These calculated values have been blurred a little, so none is exact.

Using approximate hybrid DFT (HSE06), we find that the E_b (neutral pair from neutral constituents, energy released on pairing) for the P_{Ge}–O_{i} center in diamond-cubic Ge (Fd-3m, #227) is 0.5 eV.
Note that the approximate DFT (r2SCAN) lowest total energy found for defects 5.45 Å apart minus that of the nearest pair in the -2 charge state for Cd on Ga's site next to Cd on Ga's site in zinc-blende GaP (F-43m) is about 0.03 eV.
The E_b ((Mg_{Hf}-S_{O}) (q = -2) formed from Mg_{Hf} (q = -2) + S_{O} (q = 0), energy released on pairing) for the Mg_{Hf}–S_{O} center in baddeleyite-type HfO2, according to approximate DFT (r2SCAN), is 0.87 eV.
The approximate hybrid DFT (HSE06) data give the partition energy in In0.5Ga0.5As relative to InP for interfacial O occupying As or P lattice sites in the In0.5Ga0.5As/InP(001) heterostructure (1.43·10¹⁴ at./cm²) as 0.1 eV.
